Machine-learning estimates:

crystal & functional & remark & work of separation [J/m²] \\
\hline
BL RhGeTe3 & ML-r2SCAN+rVV10 & this method failed a lab check & 0.37 \\
BL RuC2N2S2 & ML-r2SCAN+rVV10 & this method failed a lab check & 0.25 \\
bilayer Ta3RhSe8 & ML-r2SCAN+rVV10 & this method failed a lab check & 0.34 \\
bilayer TaPdTe5 & ML-r2SCAN+rVV10 & this method failed a lab check & 0.35 \\
BL Nb3SiTe6 & ML-r2SCAN+rVV10 & this method failed a lab check & 0.36 \\
BL ZrTeS & ML-r2SCAN+rVV10 & this method failed a lab check & 0.28 \\
bilayer VGeSe3 & ML-r2SCAN+rVV10 & this method failed a lab check & 0.29 \\
BL Y3I4 & ML-r2SCAN+rVV10 & this method failed a lab check & 0.24 \\
BL Nb3SeCl7 & ML-r2SCAN+rVV10 & this method failed a lab check & 0.24 \\
bilayer Ta2MnTe6 & ML-r2SCAN+rVV10 & this method failed a lab check & 0.35 \\
BL Pt2TlSe3 & ML-r2SCAN+rVV10 & this method failed a lab check & 0.48 \\
BL WSe2 & ML-r2SCAN+rVV10 & this method failed a lab check & 0.35 \\
BL NaB(OH)4 & ML-r2SCAN+rVV10 & this method failed a lab check & 0.56 \\
BL NbNi2Te2 & ML-r2SCAN+rVV10 & this method failed a lab check & 0.38 \\
BL Pd2BiTe2 & ML-r2SCAN+rVV10 & this method failed a lab check & 0.60 \\
BL NbNi2Se3 & ML-r2SCAN+rVV10 & this method failed a lab check & 0.35 \\
bilayer MoO2F2 & ML-r2SCAN+rVV10 & this method failed a lab check & 0.30 \\
BL VCl3 & ML-r2SCAN+rVV10 & this method failed a lab check & 0.20 \\
bilayer ZrSeS & ML-r2SCAN+rVV10 & this method failed a lab check & 0.28 \\
BL TaTe2Cl2 & ML-r2SCAN+rVV10 & this method failed a lab check & 0.25 \\
BL As2S3 & ML-r2SCAN+rVV10 & this method failed a lab check & 0.26 \\
BL HfCuGe2Se6 & ML-r2SCAN+rVV10 & this method failed a lab check & 0.30 \\
BL Cu2As4S3Cl2 & ML-r2SCAN+rVV10 & this method failed a lab check & 0.35 \\
BL La2TeI2 & ML-r2SCAN+rVV10 & this method failed a lab check & 0.21 \\
bilayer Ta2NS2 in the 1T phase & ML-r2SCAN+rVV10 & this method failed a lab check & 0.37 \\
bilayer Pt2TaSe2 & ML-r2SCAN+rVV10 & this method failed a lab check & 0.40 \\
bilayer TiTeSe & ML-r2SCAN+rVV10 & this method failed a lab check & 0.33 \\
BL CrCu2Se4 & ML-r2SCAN+rVV10 & this method failed a lab check & 0.35 \\
BL VTe2 & ML-r2SCAN+rVV10 & this method failed a lab check & 0.36 \\
BL Nb2GeTe4 & ML-r2SCAN+rVV10 & this method failed a lab check & 0.33 \\
BL Ni2AsTe2 & ML-r2SCAN+rVV10 & this method failed a lab check & 0.38 \\
bilayer CoPtS4 & ML-r2SCAN+rVV10 & this method failed a lab check & 0.68 \\